Estimated by a model fitted to DFT

estimated HSE06 run on BN in F-43m, O on N's site next to interstitial vanadium (V, which isn't a vacancy) finished: binding energy (positive if they attract) (O_N(+1) + vanadium_i(+3) → O_N–vanadium_i(+4)) = -2.73 eV
ML-predicted HSE06 run on CaF2 in Fm-3m, Be(Ca)-H(i) associate finished: binding energy (positive if they attract) (Fermi level at the conduction band's bottom) = 0.24 eV
surrogate HSE06 run on zinc-blende AlAs in F-43m, Si on Al's site next to W on Al's site finished: binding energy (positive if they attract) (Si_Al(+1) + W_Al(+1) → Si_Al–W_Al(+2)) = -0.19 eV
ML-HSE06 run on CdTe, Sn(Cd)-Co(i) associate finished: binding energy (positive if they attract) (Sn_Cd(+2) + Co_i(+1) → Sn_Cd–Co_i(+3)) = -0.64 eV
ML-HSE06 run on AlN, Ag(Al)-Cd(Al) associate finished: binding energy (positive if they attract) (Ag_Al(0) + Cd_Al(-1) → Ag_Al–Cd_Al(-1)) = 0.26 eV
ML-HSE06 run on baddeleyite-type HfO2, Ta(Hf)-Co(i) associate (remark: shallow levels aren't counted) finished: transition level below conduction band (0/-1) = 0.69 eV
estimated HSE06 run on Si2N2O in Cmc2_1, Ge(Si)-O(i) associate finished: binding energy (positive if they attract) (Fermi level at the conduction band's bottom) = -1.54 eV
ML-estimated HSE06 run on rutile SnO2 in P42/mnm, interstitial Fe next to interstitial H (remark: shallow levels aren't counted) finished: transition level above valence band (+2/+1) = 2.11 eV
surrogate HSE06 run on GaAs, Y(Ga)-v(As) associate finished: binding energy (positive if they attract) (Y_Ga(0) + v_As(-1) + e⁻ → Y_Ga–v_As(-2)) = 0.86 eV
ML-predicted HSE06 run on Si, v(Si)-Fe(i) associate (remark: shallow levels aren't counted) finished: transition level above valence band (-1/-2) = 1.1 eV
surrogate HSE06 run on 4H-SiC, Pt(Si)-C(i) associate (remark: shallow levels aren't counted) finished: transition level above valence band (-1/-2) = 2.6 eV
estimated HSE06 run on Ge, C(Ge)-Sb(Ge) associate (remark: shallow levels aren't counted) finished: transition level above valence band (0/-1) = 0.67 eV